Approximate values: calculated results with some random noise added.

What does approximate DFT-r2SCAN give for the lowest energy found at a separation of 4.54 Å relative to the nearest-neighbor pair (charge state +1) of As on N's site next to Sn on Ga's site in wurtzite GaN (P63mc)? about -0.3 eV.
Approximate DFT-r2SCAN predicts the lowest energy found at a separation of 3.92 Å relative to the nearest-neighbor pair (charge state -1) for the strontium-fluorine pair (Sr_Hf–F_O) in monoclinic hafnium dioxide to be 0.72 eV.
Approximate DFT-r2SCAN | In on Zn's site next to In on Zn's site in wurtzite ZnO (P63mc) | lowest energy found at a separation of 4.56 Å relative to the nearest-neighbor pair (charge state +2) | about -0.3 eV
The predicted lowest energy found at a separation of 4.28 Å relative to the nearest-neighbor pair (charge state +2) for the nitrogen-molybdenum pair (N_O–Mo_In) in cubic indium sesquioxide, using approximate DFT-r2SCAN, is about 1.34 eV.
In the case of the scandium-arsenic pair (Sc_Si–As_Si) in 4H-carborundum, the lowest energy found at a separation of 4.36 Å relative to the nearest-neighbor pair (charge state 0) from approximate DFT-r2SCAN is about -0.01 eV.
As for the fluorine-aluminum pair (F_O–Al_Y) in cubic yttrium(III) oxide (No. 206), the lowest energy found at a separation of 4.47 Å relative to the nearest-neighbor pair (charge state +1) with approximate DFT-r2SCAN comes out at about 0.7 eV.
The approximate DFT-r2SCAN result for the lowest energy found at a separation of 3.15 Å relative to the nearest-neighbor pair (charge state +1) of a vanadium-on-silicon substitution neighboring silicon on the carbon site in 4H-carborundum (No. 186) is 1.0 eV.
Approximate DFT-r2SCAN lowest energy found at a separation of 4.54 Å relative to the nearest-neighbor pair (charge state -1) for Ba on Hf's site next to Ta on Hf's site in monoclinic HfO2 (P21/c): 0.5 eV.
Within the approximate DFT-r2SCAN approximation, the lowest energy found at a separation of 3.84 Å relative to the nearest-neighbor pair (charge state -3) for C on O's site next to La on Hf's site in monoclinic HfO2 (P21/c) takes the value -0.80 eV.
In this work, the lowest energy found at a separation of 4.5 Å relative to the nearest-neighbor pair (charge state -2) for the cadmium-calcium pair (Cd_Ga–Ca_Ga) in gallium(III) nitride (GaN) at the approximate DFT-r2SCAN level is about -0.08 eV.
